Machine-learning estimates for known or invented materials (not simulated directly)

orthorhombic Nb₂FeO₇ in Cmmm by ML-r²SCAN+U -> bulk modulus 193 GPa
triclinic AlZn₂O₂N in P1̄ by ML-r2SCAN -> bulk modulus 153 GPa
orthorhombic CoNi₂Se₆ in Pbca by ML-r2SCAN -> bulk modulus 85 GPa
trigonal Ba₆Si₂Sn₁₂Mo₄Ir₃Rh₃ in P3m1 by ML-r2SCAN -> bulk modulus 73 GPa